a-Te0.5Ge0.31Sb0.14S0.05 / ML-r2SCAN+D3 (remark: a learned potential made the glass) / predicted band gap excluding tail states 1.00 eV
amorphous tantalum silicon oxynitride (Si/(Ta+Si) = 0.44, N/(N+O) = 0.25) / ML-HSE06 (remark: a learned potential made the glass) / predicted band gap including tail states 3.41 eV
a-Se0.48S0.3Ge0.15Ga0.07 / ML-HSE06 (remark: a learned potential made the glass) / predicted band gap excluding tail states 2.33 eV
amorphous Ge46As12Se42 / ML-HSE06 (remark: a learned potential made the glass) / predicted band gap excluding tail states 1.70 eV